Learned estimates of DFT results (not simulated directly):

ML-HSE06 run on HfAg2P2 (space group P-3m1) finished: predicted band gap E_g = 0.03 eV
ML-HSE06 with spin–orbit coupling run on In0.6875Al0.125Ga0.1875As/Mg0.6875Cd0.3125Se, coherently strained to (001)-oriented InAs (remark: this method failed a lab check) finished: VBO (first layer relative to the second layer) = 1.34 eV
ML-PBEsol run on tetragonal TiVRu2 intermetallic (space group P4/mmm) finished: modulus of rigidity = 110 GPa
ML-r2SCAN+rVV10 run on monolayer α-In2Se3 (tetrahedral In down) on Os(0001) finished: energy per unit area to separate the interface into unrelaxed slabs = 2.60 J m-2
ML-r2SCAN with HSE06 band edges run on tetragonal potassium uranate (space group I4/mmm), hydrogen interstitial (H(i)) (remark: further charges may be stable) finished: charge-state transition level (+/0) referenced to the VBM = 2.46 eV
ML-HSE06 run on monoclinic yttrium copper tungsten oxide YCuW2O8 (space group P2/c) finished: predicted band gap E_g = 2.17 eV
ML-HSE06 run on triclinic CrCdCl4·4H2O (space group P-1) finished: electronic dielectric constant = 2.69
ML-r²SCAN run on glassy Si0.85Ti0.15O2 (remark: a learned potential made the glass) finished: predicted band gap including tail states = 3.94 eV
ML-r2SCAN+rVV10 run on monoclinic Ca4Cu2SiSn2S9 (space group C2/m) finished: compression modulus = 54 GPa
ML-r2SCAN+rVV10 run on R-3 BaSnF6(11-20) on Pmc21 InGaN2(010) [wurtzite (10-10)] (remark: this method failed a lab check) finished: work per unit area to separate the interface into two free surfaces = 0.78 J m-2
ML-DD-RSH-CAM run on monoclinic GaIn3LiP3TeS (space group C2), lithium antisite on the sulfur site (Li(S)) (remark: further charges may be stable) finished: charge-state transition level (+/0) referenced to the VBM = 1.47 eV
ML-r2SCAN with HSE06 band edges run on tetragonal Mg2B24C (space group P-4n2), molybdenum at the carbon position (Mo(C)), defect formation energy minimized over growth conditions (remark: further charges may be stable) finished: formation energy for E_F in the middle of the band gap = 5.02 eV
ML-r2SCAN with HSE06 band edges run on HgBe4Se5 (space group I-4m2), Fe on Hg's site, in the growth that favours it most (remark: further charges may be stable) finished: formation energy for E_F in the middle of the band gap = 0.12 eV
ML-r2SCAN with HSE06 band edges run on BeTe(110)–TaPt3 interface (remark: this method failed a lab check) finished: Schottky barrier Φ_n = 1.83 eV
ML-r²SCAN run on 3C-silver, single magnesium impurity atom finished: solution enthalpy referenced to the pure solute element = -0.55 eV
ML-r2SCAN with hybrid band edges run on 4H-SiC covered by a-Ba0.7Al0.3O1.15 (remark: a learned potential made the glass; this method failed a lab check) finished: conduction band offset (CBO, the insulator relative to the semiconductor) = 0.30 eV
ML-r2SCAN+rVV10 run on glassy Si0.56La0.35Zr0.09O1.82 (remark: a learned potential made the glass) finished: volumetric mass density = 4.23 g/cm³
ML-HSE06, on the structure from r2SCAN run on monoclinic samarium aluminum oxide Sm4Al4O11 (space group Pm) finished: high-frequency dielectric constant (HSE06) = 4.63
ML-r2SCAN+rVV10 run on glassy Hf0.72Ca0.28O1.72 (remark: a learned potential made the glass) finished: ΔE_f = -3.66 eV per atom
ML-LDA run on Ca3Ag8RuAu2 (space group Fm-3m) finished: modulus of rigidity = 30.6 GPa
ML-r²SCAN run on orthorhombic manganese tungsten sulfide MnWS4 (space group Aem2), neutral sulfur vacancy (V(S)), sulfur-rich environment finished: formation energy = 2.15 eV
ML-r2SCAN+U and HSE06 run on rhombohedral SrNi2As2O8 (space group R-3) finished: electronic dielectric constant = 3.38
ML-r²SCAN run on monoclinic Li2Mo6Pt7Rh6 intermetallic (space group C2/m), neutral platinum vacancy (V(Pt)), platinum-rich environment finished: formation energy = 2.29 eV
ML-r2SCAN and HSE06 run on Si7Ge4IrO24 (space group P21/c) finished: ε(0) = 7.3